Estimated by a model fitted to DFT

* Pt(110)/SrMg₂As₂(101̄1) interface: estimated r2SCAN+rVV10 (remark: this method failed a lab check: work of separation) separation work 2.49 J/m^2
* Ni₃C(101̄4)/SnTe(100) interface: estimated r2SCAN+rVV10 (remark: this method failed a lab check: work of separation) separation work 2.46 J/m^2
* Rh₂P(110)/BaPd(010) interface: estimated r2SCAN+rVV10 separation work 1.49 J/m^2
* CuAl(001)/Sr₂In₂O₅(100) interface: estimated r2SCAN+rVV10 (remark: this method failed a lab check: work of separation) separation work 2.87 J/m^2
* I-4 Ti3Ge(110) on P63/mmc V2AlC(0001): estimated r2SCAN+rVV10 separation work 4.3 J/m^2
* N-ended Ti₃AlN(111)/Ni(001) interface: estimated r2SCAN+rVV10 (remark: this method has passed no lab check, and failed one on pairs that react) ideal work of separation (W_sep) 4.06 J/m^2
* orthorhombic perovskite BaTiO₃(010)/trigonal Si₃N₄(101̄0) interface: estimated r2SCAN+rVV10 separation work 2.46 J/m^2
* Cu(110)/YPd₃(110) interface: estimated r2SCAN+rVV10 separation work 3.27 J/m^2
* La₂O₃(0001)/Al₃Sc(111) interface: estimated r2SCAN+rVV10 (remark: this method failed a lab check: a work of adhesion's change between two substrates) ideal work of separation (W_sep) 1.17 J/m^2
* CuAu(101)/TiSe₂(0001) interface: estimated r2SCAN+rVV10 separation work 0.89 J/m^2
* Mo₂C(101)/PaN(111) interface: estimated r2SCAN+rVV10 separation work 4.33 J/m^2
* Zr₃Al₃C₅(0001)/Ni₃Ge(111) interface: estimated r2SCAN+rVV10 separation work 3.31 J/m^2
* Ti₃AlC₂(0001)/TaRu(110) interface: estimated r2SCAN+rVV10 separation work 5.01 J/m^2
* Pna21 BeSiN2(100) on R-3c RhF3(01-12): estimated r2SCAN+rVV10 separation work 1.98 J/m^2
* GaSb(110)/SnSe(010) [Cmcm] interface: estimated r2SCAN+rVV10 separation work 0.32 J/m^2
* Al(100)/TbHg(111) interface: estimated r2SCAN+rVV10 separation work 2.16 J/m^2
* TlAgTe(100)/RbHoS₂(0001) interface: estimated r2SCAN+rVV10 separation work 0.56 J/m^2
* Co₂MnGa(110)/GaAs(110) interface: estimated r2SCAN+rVV10 (remark: this method failed a lab check: work of separation) separation work 2.22 J/m^2
* Zr(101̄1)/LaMg₂(111) interface: estimated r2SCAN+rVV10 separation work 2.35 J/m^2
* Fm-3m NbN(100) on Pm-3n Nb3Au(110): estimated r2SCAN+rVV10 separation work 3.35 J/m^2
* rutile-type SiO₂(110)/Ir(001) interface: estimated r2SCAN+rVV10 (remark: this method failed a lab check: a work of adhesion's change between two substrates) ideal work of separation (W_sep) 0.92 J/m^2
* Sc₂C(0001)/WC(101̄0) interface: estimated r2SCAN+rVV10 separation work 4.65 J/m^2
* RuP₂(010)/BaSnO₃(100) interface: estimated r2SCAN+rVV10 separation work 1.44 J/m^2
* Fd-3m LiGa(110) on F-43m NbFeSb(110): estimated r2SCAN+rVV10 (remark: this method failed a lab check: work of separation) separation work 2.75 J/m^2
* Mo₅Si₃(110)/Nb₆C₅(111̄) interface: estimated r2SCAN+rVV10 separation work 3.54 J/m^2
* monoclinic MoO₂(100)/KBiS₂(112̄0) interface: estimated r2SCAN+rVV10 (remark: this method failed a lab check: work of separation) separation work 0.65 J/m^2
* Te₂SO₇(110)/KDyS₂(101̄4) interface: estimated r2SCAN+rVV10 separation work 0.72 J/m^2
* PtCoO₂(0001)/Pd₃Sn(111) interface: estimated r2SCAN+rVV10 separation work 4.66 J/m^2
* K₃Sb(0001)/InGaN₂(100) [wurtzite (11-20)] interface: estimated r2SCAN+rVV10 separation work 0.72 J/m^2
* monoclinic MoO₂(100)/NbRh₃(110) interface: estimated r2SCAN+rVV10 separation work 2.36 J/m^2
* Ni₂In₃(011̄1)/CdTe(100) interface: estimated r2SCAN+rVV10 (remark: this method failed a lab check: work of separation) separation work 0.93 J/m^2
* CuSe₂(001)/Li₂Te(111) interface: estimated r2SCAN+rVV10 (remark: this method failed a lab check: work of separation) separation work 0.39 J/m^2